Estimated by a model fitted to DFT

The Mg_Sn-H_i complex in rutile SnO2 (P42/mnm) was studied in ML-predicted HSE06, where its complex binding energy, Mg_Sn(0) + H_i(+1) → Mg_Sn–H_i(+1) equals 0.78 eV.
Within ML-HSE06, As substituting for Hf next to the Hf vacancy in monoclinic HfO2 (P21/c) is found to have a binding energy (positive if they attract) (Fermi level at mid-gap) of 1.79 eV.
Within ML-predicted HSE06, a nearest-neighbor pair of a Zr atom occupying a Ga site and Mo at a Ga site in β-Ga2O3 is found to have a binding energy of the complex formed via Mo_Ga(+2) + Zr_Ga(+1) → Mo_Ga–Zr_Ga(+3) of -0.67 eV.
The C_i-Na_i complex in wurtzite GaN was studied in ML-predicted HSE06, where its complex binding energy with E_F at the conduction band's bottom equals 1.22 eV.
A nearest-neighbor pair of interstitial Ti and a Mn atom at an interstitial site in anatase (TiO2) was studied in ML-predicted HSE06, where its reaction energy gain for Mn_i(+2) + Ti_i(+4) → Mn_i–Ti_i(+6) equals -0.61 eV.
Within ML-predicted HSE06, a P atom occupying a Si site next to a S atom occupying a C site in 3C-SiC is found to have a binding energy (positive if they attract) (P_Si(+1) + S_C(+2) → P_Si–S_C(+3)) of -1.47 eV.
Within ML-HSE06, a sodium atom occupying an aluminum site paired with an oxygen vacancy in alpha-Al2O3 is found to have an energy gain upon Na_Al(-2) + v_O(+1) → Na_Al–v_O(-1) of 1.97 eV.
A substitutional Ga impurity adjacent to a vanadium interstitial defect in diamond cubic silicon was studied in estimated DFT-HSE06, where its Eb for neutral pair from neutral constituents (energy released on pairing) equals 1.64 eV.